Estimated by a model fitted to DFT

ML-estimated HSE06 predicts that the 1NN complex of N substituting for O with Cd on the Ga sublattice in β-Ga2O3 (remark: shallow levels aren't counted) has a 0/-1 thermodynamic level (from VBM) of 2.17 eV.
ML-HSE06 gives Li in place of one Zr atom next to a vacant Zr site in HfZrO4 [Pc] (an ordered alloy) a E_B (neutral) of 1.44 eV.
estimated HSE06 gives Mg occupying one Ga site and interstitial Mn on neighbouring sites in zinc-blende GaAs [F-43m] a pair binding energy at total charge -1 of 0.21 eV.
ML-HSE06 gives vacancy-assisted Sc on Ca sites (with V_Ca) carrying total charge -1 in CaF2 [Fm-3m] (fluorite-type) a migration barrier of 2.37 eV.